Estimates for ideal, clean interfaces

Calculations on Cd(0001) on top of rock salt-structured TaN(001) with ML-predicted r²SCAN+rVV10 (remark: this method has passed no lab check, and failed one on pairs that react) yield a work of separation of 1.23 J/m².
With ML-predicted r²SCAN+rVV10, we obtain for the In4Te3(010)/Li3Sb(110) interface a work of separation of 0.51 J/m².
With ML-predicted r²SCAN+rVV10, we obtain for Im-3m W(111) on P-4m2 AlGaAs2(100) [zincblende (110)] (remark: this method failed a lab check: work of separation) a work of separation of 2.67 J/m².
With ML-predicted r²SCAN+rVV10, we obtain for Pa-3 MgTe2(100) on P21 HfZrO4(001) [ferroelectric hafnia (100)] a work of separation of 0.8 J/m².
With ML-predicted r²SCAN+rVV10, we obtain for the NbB2(10-11)/RbCaF3(110) interface (remark: this method failed a lab check: work of separation) a work of separation of 0.77 J/m².
With ML-predicted r²SCAN+rVV10, we obtain for the cubic ZrO2(111)/CaMg2Bi2(0001) interface a work of separation of 0.82 J/m².
Calculations on the Ta5Si3(101)/Pd2Ge(11-21) interface with ML-predicted r²SCAN+rVV10 yield a work of separation of 3.75 J/m².
With ML-predicted r²SCAN+rVV10, we obtain for P4/mbm V3B2(201) on I4/mmm HfH2(112) a work of separation of 3.47 J/m².
With ML-predicted r²SCAN+rVV10, we obtain for Pd(111) on top of Ta-terminated Ta2AlC(0001) (remark: this method has passed no lab check, and failed one on pairs that react) a work of separation of 5.45 J/m².
Calculations on the PtGe2(010)/IrO2(110) interface with ML-predicted r²SCAN+rVV10 yield a work of separation of 1.85 J/m².
With ML-predicted r²SCAN+rVV10, we obtain for the Cr5B3(101)/MnIr(112) interface a work of separation of 5.08 J/m².
Calculations on V(110) on top of Y2Si2O7(110) with ML-predicted r²SCAN+rVV10 (remark: this method failed a lab check: a work of adhesion's change between two substrates) yield a work of separation of 1.64 J/m².
With ML-predicted r²SCAN+rVV10, we obtain for the hexagonal NbN(10-10)/Mo2N(100) interface a work of separation of 3.92 J/m².
With ML-predicted r²SCAN+rVV10, we obtain for La(001) on top of Mo2N(100) (remark: this method has passed no lab check, and failed one on pairs that react) a work of separation of 2.34 J/m².
Calculations on the Au(111)/LuPd(111) interface with ML-predicted r²SCAN+rVV10 yield a work of separation of 3.33 J/m².
With ML-predicted r²SCAN+rVV10, we obtain for the Ca4Sb2O(001)/InSb(110) interface a work of separation of 0.43 J/m².